Machine-learning estimates for possibly hypothetical materials (not simulated directly):

Formula & Symmetry & Functional & Absorption threshold for vertical transitions at α = 10 μm⁻¹ [eV] \\
\hline
MgGeTe$_3$ & P2$_1$/c, No. 14 & ML-r²SCAN+rVV10 shifted to the HSE06 gap & 1.90 \\
KCd$_2$AlSe$_4$ & I$\bar{4}$2m, No. 121 & ML-r²SCAN+rVV10 shifted to the HSE06 gap & 3.50 \\